Estimates from a network trained on simulations for possibly hypothetical materials (not calculations)

With ML-r2SCAN meta-GGA, we obtain for orthorhombic zinc zirconium oxide (Zn2ZrO3) [Immm, #71] a shear modulus of elasticity of 52 GPa.
Calculations on Mo3TeO12 [P1] with ML-r2SCAN meta-GGA yield a shear modulus of elasticity of 62 GPa.
With ML-r2SCAN meta-GGA, we obtain for rhombohedral Y-Rh-Au compound Y4Rh2Au [R-3m, #166] a shear modulus of elasticity of 29.9 GPa.
Calculations on cubic Tb-Mg-In-Rh compound Tb6MgIn10Rh3 [Pn-3m, #224] with ML-r2SCAN meta-GGA yield a shear modulus of elasticity of 40.6 GPa.
With ML-r2SCAN meta-GGA, we obtain for Sr(NO2)2·K2O [P65] a shear modulus of elasticity of 14.4 GPa.
With ML-r2SCAN meta-GGA, we obtain for tetragonal Sc-Pd-Ga compound Sc2PdGa2 [P4/mbm, #127] a shear modulus of elasticity of 57 GPa.
With ML-r2SCAN meta-GGA, we obtain for Mn3V2Fe2Rh [Cmcm] a shear modulus of elasticity of 79 GPa.
Calculations on monoclinic lithium vanadium sulfide (Li8V5S14) [P2_1/m, #11] with ML-r2SCAN meta-GGA yield a shear modulus of elasticity of 28.3 GPa.
Calculations on BaSr3Cu2O6 [Pmm2] with ML-r2SCAN meta-GGA yield a shear modulus of elasticity of 53 GPa.
Calculations on monoclinic magnesium zinc mercury sulfide (Mg6ZnHg2S9) [P2_1, #4] with ML-r2SCAN meta-GGA yield a shear modulus of elasticity of 20.0 GPa.
With ML-r2SCAN meta-GGA, we obtain for SrTaN2 [R-3m] a shear modulus of elasticity of 133 GPa.
With ML-r2SCAN meta-GGA, we obtain for rhombohedral Bi4S2Si [R-3m, #166] a shear modulus of elasticity of 14.7 GPa.